I4/mcm W2B(101) on R-3m AgInO2(01-12) | ML-r2SCAN+rVV10 with HSE06 band edges (remark: this method failed a lab check) | electron barrier -0.07 eV
film of cubic YMg(100) on cubic BeS(110) | ML-r2SCAN+rVV10 with HSE06 band edges (remark: this method failed a lab check) | electron barrier 1.05 eV
film of NaCl-type GdSb(100) on cubic FeSi(100) | ML-r2SCAN+rVV10 with HSE06 band edges (remark: this method failed a lab check; 4f levels left out) | electron barrier 0.77 eV
P63/mmc Hf(10-11) on Immm Na2PtO2(011), fit 4 | ML-r2SCAN+rVV10 with HSE06 band edges (remark: this method failed a lab check) | electron barrier 1.01 eV
film of tetragonal TaMoN(001) on SiO2(001) [P4_32_12] | ML-r2SCAN+rVV10 with HSE06 band edges (remark: this method failed a lab check) | electron barrier 2.98 eV
film of NaCl-type ThSe(100) on rhombohedral ZnCO3(10-14) | ML-r2SCAN+rVV10 with HSE06 band edges (remark: this method failed a lab check) | electron barrier 1.29 eV
film of orthorhombic BaAg2(011) on rhombohedral La2GeI2(0001) | ML-r2SCAN+rVV10 with HSE06 band edges (remark: this method failed a lab check) | electron barrier -0.15 eV
film of tetragonal CuAl2(110) on cubic ZnTe(110) | ML-r2SCAN+rVV10 with HSE06 band edges (remark: this method failed a lab check) | electron barrier 1.15 eV
film of fcc Cu(100) on tetragonal InGaP2(112) [zincblende (110)] | ML-r2SCAN+rVV10 with HSE06 band edges (remark: this method failed a lab check) | electron barrier 0.87 eV
film of face-centered cubic Pt(110) on rhombohedral GeTe(11-20) | ML-r2SCAN+rVV10 with HSE06 band edges (remark: this method failed a lab check) | electron barrier 0.67 eV
film of orthorhombic Mo2C(010) on orthorhombic LaYO3(100) | ML-r2SCAN+rVV10 with HSE06 band edges (remark: this method failed a lab check) | electron barrier 2.38 eV
Pm-3m MgAu(110) on P42/nmc ZrO2(100), fit 2 | ML-r2SCAN+rVV10 with HSE06 band edges (remark: this method failed a lab check) | electron barrier 1.31 eV
film of hexagonal Ti2AlC(0001) on cubic Rb2PtCl6(100), lattice match 3 | ML-r2SCAN+rVV10 with HSE06 band edges (remark: this method failed a lab check) | electron barrier 1.06 eV
Cmcm NiB(110) on Fm-3m NaI(100) | ML-r2SCAN+rVV10 with HSE06 band edges (remark: this method failed a lab check) | electron barrier 2.13 eV
P63/mmc CuS(0001) on F-43m CdTe(110) | ML-r2SCAN+rVV10 with HSE06 band edges (remark: this method failed a lab check) | electron barrier 0.23 eV
film of monoclinic Ta2Te3(20-1) on trirutile ZnSb2O6(101) | ML-r2SCAN+rVV10 with HSE06 band edges (remark: this method failed a lab check) | electron barrier -0.01 eV